Machine-learning estimates, not calculations

RuO<sub>2</sub>(110) deposited on KI(110) by ML-r2SCAN+rVV10 (remark: this method failed a lab check: work of separation) -> work of separation 0.59 J/m²
Pd<sub>20</sub>Te<sub>7</sub>(11-20) deposited on Pd(100) by ML-r2SCAN+rVV10 -> work of separation 2.85 J/m²
Cmcm TiSi2(010) on Fm-3m Li2Se(111) by ML-r2SCAN+rVV10 (remark: this method failed a lab check: work of separation) -> work of separation 1.05 J/m²
MoC(11-20) deposited on PrB<sub>6</sub>(111) by ML-r2SCAN+rVV10 -> work of separation 3.3 J/m²
C2/m Ta2Te3(20-1) on P42/mnm RuO2(101) by ML-r2SCAN+rVV10 -> work of separation 0.45 J/m²
Co<sub>2</sub>AlSi<sub>2</sub>(01-11) deposited on ScTe(10-11) by ML-r2SCAN+rVV10 -> work of separation 2.2 J/m²
IrO<sub>2</sub>(100) deposited on FePt(001) by ML-r2SCAN+rVV10 -> work of separation 3.77 J/m²
P-6m2 WC(10-10) on I4/mmm Ca4Sb2O(001) by ML-r2SCAN+rVV10 (remark: this method failed a lab check: work of separation) -> work of separation 1.21 J/m²
C2/m Nb2Se(001) on P42/mnm MnF2(100) by ML-r2SCAN+rVV10 (remark: this method failed a lab check: work of separation) -> work of separation 0.88 J/m²
RhTe(10-10) deposited on Au<sub>2</sub>O<sub>3</sub>(110) by ML-r2SCAN+rVV10 (remark: this method failed a lab check: work of separation) -> work of separation 2.23 J/m²
P63/mmc Ho(10-11) on Pm-3m ScPt(110) by ML-r2SCAN+rVV10 -> work of separation 2.61 J/m²
Fd-3m Ti2C(111) on R-3m HgIn(01-12) by ML-r2SCAN+rVV10 -> work of separation 2.93 J/m²
TaNi<sub>3</sub>(001) deposited on ZnSiN<sub>2</sub>(100) by ML-r2SCAN+rVV10 (remark: this method failed a lab check: work of separation) -> work of separation 2.81 J/m²
Fm-3m Cu(100) on Fd-3m LuIr2(100) by ML-r2SCAN+rVV10 -> work of separation 3.63 J/m²
CoSn<sub>2</sub>(100) deposited on ZnCN<sub>2</sub>(110) by ML-r2SCAN+rVV10 (remark: this method failed a lab check: work of separation) -> work of separation 0.51 J/m²
P63/mmc Be(0001) on P63/mmc Tc(10-10) by ML-r2SCAN+rVV10 -> work of separation 4.29 J/m²
MnAl(001) deposited on Zr<sub>5</sub>Si<sub>3</sub>(10-10) by ML-r2SCAN+rVV10 -> work of separation 3.83 J/m²
TbZn(100) deposited on CoGa(110) by ML-r2SCAN+rVV10 -> work of separation 3.06 J/m²
W<sub>2</sub>B(211) deposited on BaMoO<sub>3</sub>(100) by ML-r2SCAN+rVV10 -> work of separation 2.95 J/m²
RbF(100) deposited on VFeSb(110) by ML-r2SCAN+rVV10 -> work of separation 0.55 J/m²
TiSi(210) deposited on K<sub>2</sub>SnCl<sub>6</sub>(100) by ML-r2SCAN+rVV10 (remark: this method failed a lab check: work of separation) -> work of separation 0.41 J/m²
HfB<sub>12</sub>(100) deposited on HfN(100) by ML-r2SCAN+rVV10 -> work of separation 3.02 J/m²
Ho(0001) deposited on rhombohedral Ga<sub>2</sub>O<sub>3</sub>(0001) by ML-r2SCAN+rVV10 (remark: this method failed a lab check: work of separation) -> work of separation 3.02 J/m²
MnPt(101) deposited on MgO<sub>2</sub>H<sub>2</sub>(0001) by ML-r2SCAN+rVV10 (remark: this method failed a lab check: work of separation) -> work of separation 0.48 J/m²